Neural-network predictions for known or invented materials.

At the ML-r²SCAN+SOC level, LiHfCuSi4S11 (P-1) shows a spin-splitting energy ΔE (VB) of 0.0 meV.
At the ML-r²SCAN+rVV10 level, Tl₂YPuS₄ (No. 10) shows an E(VB) − E(VB−1) in the spin channel of the valence-band maximum of 0.22 eV.
According to ML-r²SCAN, Se₁₉Zn₂₄Br₄O₂ (No. 1) has a r2SCAN band gap without spin-orbit coupling of 1.1 eV.
At the ML-r²SCAN level, CaMgZnIn (No. 99) shows a real part ε1 of the complex permittivity for 633 nm light of -14.
At the ML-r²SCAN+rVV10 level, ZnAlSnSb₃ (No. 156) shows a crystal binding energy relative to isolated atoms of 3.0 eV per atom.
At the ML-r²SCAN+U level, Al₂VWO₆ (No. 15) shows an estimated dE_g^dir/d ln V of 0.4 eV.
According to ML-r²SCAN, CrFe₃Os₄ (No. 38) has a maximum Drude plasma frequency of 4.1 eV.
According to ML-r²SCAN+rVV10 with HSE06 band edges, the SrO(100) (Fm-3m)/As₂Te₃(201) (C2/m) heterojunction has a conduction band offset ΔEc (positive if lower in As₂Te₃) of 3.5 eV.